Formula, Space group, Functional, Result
TiAuGa, "F-43m, No. 216", ML-PBE0, predicted band gap 1.36 eV
V2Po9, "C2/c, No. 15", ML-r2SCAN+rVV10, mean electron effective mass 0.58 electron masses